# Estimates from a network trained on simulations for possibly hypothetical materials

Q: What does ML-PBEsol give for monoclinic Ti16InSi31 (C2, no. 5)?
A: The shear modulus is 116 GPa.

Q: What does ML-r²SCAN give for orthorhombic TlSm3O6 (Cmc21, no. 36)?
A: The mean lattice thermal conductivity with one isotope of each element at 300 K by the Boltzmann equation in r2SCAN is 3.6 W/(m K).

Q: What does ML-r²SCAN give for orthorhombic Ta5VSiBC (Cmcm, no. 63)?
A: The resistivity at 300 K is 40.5 μΩ cm.

Task: estimate the ML-HSE06 result for amorphous Sc70Si19Y11 oxynitride with 35% N (remark: a learned potential made the glass).
Answer: estimated gap with tail states 3.81 eV

Task: estimate the ML-r²SCAN result for the tetragonal TiZn8 (001) surface (I4/mmm, no. 139).
Answer: work function 4.16 eV

Task: estimate the ML-r²SCAN+rVV10 result for Pm-3m CoAl(110) on Pna21 ZnCl2(010) (remark: this method failed a lab check).
Answer: work of separation 0.90 J/m²

Q: What does ML-HSE06 give for the (001) surface of BaCu2GeS4 (I-42m) (from the bulk band edges)?
A: The ionization potential is 5.57 eV.

Q: What does ML-r²SCAN+U give for orthorhombic Ba2Np2O7 (Imma, no. 74) (T = 300 K)?
A: The isotopically pure lattice thermal conductivity is 1.92 W/(m K).

Task: estimate the ML-r²SCAN result for glassy ZrO2-TiO2-Ta2O5 (23.5 mol% TiO2 and 2 mol% Ta2O5, balance ZrO2) (remark: a learned potential made the glass).
Answer: static dielectric constant 24.8

Q: What does ML-r²SCAN+rVV10 give for tetragonal InHfSbS5 (P4/n, no. 85) (temperature: 300)?
A: The mean lattice thermal conductivity with one isotope of each element at 300 K by the Boltzmann equation in r2SCAN is 1.19 W/(m K).

Q: What does ML-r²SCAN+rVV10 give for I41/a BaWO4(112) on Fm-3m NaBr(100) (remark: this method failed a lab check)?
A: The work of separation is 0.48 J/m².

Task: estimate the ML-r²SCAN+rVV10 result for bilayer NiBr2 (remark: this method failed a lab check).
Answer: work of separation 0.220 J/m²

Q: What does ML-r²SCAN+rVV10 give for the Os(0001)–Ru-ended RuSi(111) interface (remark: this method failed a lab check)?
A: The work of separation is 4.22 J/m².

Task: estimate the ML-RPBE result for the hexagonal Ta2Cu3Si (10-12) surface (P63/mmc, no. 194).
Answer: adsorption energy of N by RPBE -1.61 eV

Task: estimate the ML-r²SCANh result for orthorhombic SrPd2O5 (Pnma, no. 62).
Answer: static dielectric constant 11.0

Q: What does ML-r²SCAN+rVV10 give for rhombohedral LaMoN3 (R3c, no. 161)?
A: The mean lattice thermal conductivity with one isotope of each element at 300 K by the Boltzmann equation in r2SCAN is 6.3 W/(m K).

Q: What does ML-BEEF-vdW, on RPBE's structures give for the orthorhombic Hf2ZrSn (001) surface (Cmcm, no. 63)?
A: The adsorption energy of CO by BEEF-vdW is -2.94 eV.

Q: What does ML-r²SCAN give for monoclinic BaCaZrInSi2Ni (Pm, no. 6)?
A: The estimated band gap is 0.00 eV.

Q: What does ML-r²SCAN+rVV10 give for L12 VRh3(100)/cubic AlAs(110) (remark: this method failed a lab check)?
A: The work of separation is 3.29 J/m².

Task: estimate the ML-HSE06 result for the monoclinic Ra4Cu2O7 (10-1) surface (P21/c, no. 14) (from the bulk band edges).
Answer: ionization potential 4.06 eV

Task: estimate the ML model of the study of adsorption in HSE06+D4 (starting from r²SCAN's structures) result for the monoclinic Ni4Ge3Si (110) surface (P21/m, no. 11).
Answer: adsorption energy of H by HSE06+D4 -0.63 eV

Task: estimate the ML-r²SCAN result for trigonal Sr12In8Cu3Ni (P-3m1, no. 164).
Answer: estimated band gap 0.00 eV

Task: estimate the ML-r²SCAN result for the orthorhombic CaOs2B2 (010) surface (Pbam, no. 55).
Answer: work function 3.16 eV

Task: estimate the ML-HSE06 result for the orthorhombic RbGaH4 (100) surface (Cmcm, no. 63) (from the bulk band edges).
Answer: ionization potential 6.98 eV

Task: estimate the ML-r²SCAN+rVV10 with HSE06 band edges result for the tetragonal CuAlSe2(110)/wurtz-stannite AgCd2GaS4(100) interface.
Answer: valence offset (film less substrate) 0.87 eV

Q: What does ML-HSE06 give for glassy Se44Te30Sb19Ge7 (remark: a learned potential made the glass)?
A: The estimated gap without tail states is 1.53 eV.

Task: estimate the ML-r²SCAN with HSE06 band edges result for Li on Mg's site in MgTiO3 (R3c) (in the growth that favours it most) (remark: further charges may be stable).
Answer: formation energy with Fermi level in mid gap 0.41 eV

Task: estimate the ML-r²SCAN result for the (010) surface of NaY2Zn (Cmcm).
Answer: adsorption energy of CO by r2SCAN -2.15 eV

Q: What does ML-r²SCAN+rVV10 give for the Pb(001)–B-ended Mo2B(001) interface (remark: this method failed a lab check)?
A: The work of separation is 1.52 J/m².

Task: estimate the ML-r²SCAN+rVV10 result for rhombohedral Tm2Se2S (R-3m, no. 166).
Answer: mean electron effective mass 0.52 electron masses

Task: estimate the ML-r²SCAN+rVV10 result for rhombohedral NaScO2(0001)/tetragonal Cu2ZnGeS4(001) (remark: this method failed a lab check).
Answer: work of separation 0.89 J/m²

Task: estimate the ML-r²SCAN with HSE06 band edges result for TaSi2 on top of Ge(110) (remark: this method failed a lab check).
Answer: electron barrier 0.54 eV